A fitted model's guesses for known or invented materials

When iron incorporated on the barium sublattice in Ba3Sr4O7 in #71 is calculated with ML-DD-RSH-CAM (remark: further charges may be stable), the transition level above valence band (0/-1) is 4.82 eV.

We ran ML-HSE06 on nitrogen incorporated on the oxygen sublattice in GaTaO4 in #13 (remark: further charges may be stable) and found that its transition level above valence band (0/-1) is 2.25 eV.

We ran ML-r2SCAN+rVV10 with HSE06 band edges on a zinc antisite on the arsenic site in Zn3As2S2 in #21 (remark: further charges may be stable) and found that its transition level above valence band (0/-1) is 0.89 eV.

When C on S's site in MoS2 in P63/mmc is calculated with ML-r2SCAN (remark: further charges may be stable), the transition level above valence band (0/-1) is 0.49 eV.

We ran ML-HSE06 on phosphorus incorporated on the sulfur sublattice in zinc blende MgS (remark: further charges may be stable) and found that its transition level above valence band (0/-1) is 2.07 eV.

We ran ML-PBE0 on Fe on Ga's site in Ga2O3 in C2/m (remark: further charges may be stable) and found that its transition level above valence band (0/-1) is 3.94 eV.

When a vacancy on the selenium sublattice in MgZnSe2 in #31 is calculated with ML-DD-RSH-CAM (remark: further charges may be stable), the transition level above valence band (0/-1) is 3.42 eV.

When K on Cd's site in CdSiP2 in I-42d is calculated with ML-HSE06 (remark: further charges may be stable), the transition level above valence band (0/-1) is 0.34 eV.